Fe solute in Au at 550 K by ML-r²SCAN → free energy of segregation to grain boundaries -0.1 eV
Te solute in Ni at 500 K by ML-r²SCAN → free energy of segregation to grain boundaries -0.9 eV
V in Ta at 600 K by ML-r²SCAN → free energy of segregation to grain boundaries -0.4 eV
K solute in Co at 600 K by ML-r²SCAN → free energy of segregation to grain boundaries -1.9 eV
Ga solute in W at 500 K by ML-r²SCAN → free energy of segregation to grain boundaries -1.0 eV
Mg solute in Al at 450 K by ML-r²SCAN → free energy of segregation to grain boundaries -0.3 eV
Tc solute in Ni at 450 K by ML-r²SCAN → free energy of segregation to grain boundaries -0.2 eV
Cd solute in Cu at 650 K by ML-r²SCAN → free energy of segregation to grain boundaries -0.5 eV